Surrogate-model predictions

Task: estimate the ML-estimated HSE06 hybrid DFT result for a complex of a Li-for-C substitution and a Te-for-Si substitution in 4H-CSi (remark: shallow levels aren't counted).
Answer: (2+/+) CTL above the VBM 0.49 eV